Surrogate-model predictions

With ML-r²SCAN+rVV10, we obtain for C2/c Ta6S(001) on P63/mmc LiNbO2(0001) (remark: this method failed a lab check: work of separation) a work of separation W_sep of 1.5 J m⁻².

Calculations on PbF2(110) on a UO3(110) substrate with ML-r²SCAN+rVV10 yield a work of separation W_sep of 1 J m⁻².

Calculations on ThN(100) on a Bi2Ru2O7(100) substrate with ML-r²SCAN+rVV10 yield a work of separation W_sep of 4.8 J m⁻².

With ML-r²SCAN+rVV10, we obtain for P2/c ZnWO4(010) on R-3m CuGaO2(01-12) a work of separation W_sep of 0.6 J m⁻².

With ML-r²SCAN+rVV10, we obtain for K(111) on a fcc Co(100) substrate a work of separation W_sep of 1.1 J m⁻².

Calculations on PbTi3O7(001) on a Cs2TeBr6(111) substrate with ML-r²SCAN+rVV10 yield a work of separation W_sep of 0.5 J m⁻².

Calculations on Pd3S(110) on an AgAlTe2(110) substrate with ML-r²SCAN+rVV10 (remark: this method failed a lab check: work of separation) yield a work of separation W_sep of 1.6 J m⁻².

Calculations on W2C(101) on an YB4(100) substrate with ML-r²SCAN+rVV10 yield a work of separation W_sep of 4 J m⁻².